Neural-network predictions for materials that may not exist (not simulated directly):

* B1 MgO(100) with a rhombohedral Al<sub>2</sub>O<sub>3</sub>(0001) overlayer: ML-r²SCAN+rVV10 with HSE06 band edges conduction offset (film less substrate) 0.53 eV
* triclinic HfZrO<sub>4</sub>(001) [baddeleyite (001)] with an orthorhombic SiS<sub>2</sub>(010) overlayer: ML-r²SCAN+rVV10 with HSE06 band edges conduction offset (film less substrate) -0.70 eV
* Fm-3m PbSe(100) on P-3m1 BaMg2Sb2(10-11): ML-r²SCAN+rVV10 with HSE06 band edges conduction offset (film less substrate) -1.12 eV
* cubic CsH(100) with a cubic HgF<sub>2</sub>(110) overlayer: ML-r²SCAN+rVV10 with HSE06 band edges conduction offset (film less substrate) -2.50 eV
* R-3m Sb2Te3(0001) on I-42d CuInS2(101): ML-r²SCAN+rVV10 with HSE06 band edges conduction offset (film less substrate) -0.44 eV
* hexagonal AlN(11-20) with a cubic BaO(100) overlayer: ML-r²SCAN+rVV10 with HSE06 band edges conduction offset (film less substrate) -3.03 eV
* α-Li<sub>2</sub>O(111) with a hexagonal MoSe<sub>2</sub>(0001) overlayer: ML-r²SCAN+rVV10 with HSE06 band edges conduction offset (film less substrate) -4.95 eV
* cubic PbS(100) with a palmierite-type Sr<sub>3</sub>V<sub>2</sub>O<sub>8</sub>(0001) overlayer, lattice match 4: ML-r²SCAN+rVV10 with HSE06 band edges conduction offset (film less substrate) 2.04 eV
* P-3m1 BaMg2As2(0001) on Pm-3m BaSnO3(110), fit 2: ML-r²SCAN+rVV10 with HSE06 band edges conduction offset (film less substrate) 1.80 eV
* rhombohedral CdCN<sub>2</sub>(01-12) with a spinel MgSc<sub>2</sub>S<sub>4</sub>(100) overlayer: ML-r²SCAN+rVV10 with HSE06 band edges conduction offset (film less substrate) -1.34 eV
* tetragonal Ba<sub>3</sub>In<sub>2</sub>O<sub>6</sub>(001) with a yellow TlI(111) overlayer: ML-r²SCAN+rVV10 with HSE06 band edges conduction offset (film less substrate) 0.91 eV
* distorted antiperovskite Ca<sub>3</sub>AsN(100) with an orthorhombic AlInN<sub>2</sub>(110) [wurtzite (10-10)] overlayer: ML-r²SCAN+rVV10 with HSE06 band edges conduction offset (film less substrate) -0.85 eV
* tetragonal NdOBr(001) with a cubic CdTe(110) overlayer: ML-r²SCAN+rVV10 with HSE06 band edges (remark: 4f levels left out) conduction offset (film less substrate) -1.91 eV
* P-3m1 MgI2(0001) on P-421m BaS3(100): ML-r²SCAN+rVV10 with HSE06 band edges conduction offset (film less substrate) 0.73 eV
* rhombohedral NiCl<sub>2</sub>(0001) with an orthorhombic Ag<sub>3</sub>PS<sub>4</sub>(010) overlayer: ML-r²SCAN+rVV10 with HSE06 band edges conduction offset (film less substrate) -0.06 eV
* trigonal Te(10-10) with a stannite-type Cu<sub>2</sub>CdGeTe<sub>4</sub>(110) overlayer: ML-r²SCAN+rVV10 with HSE06 band edges conduction offset (film less substrate) 0.01 eV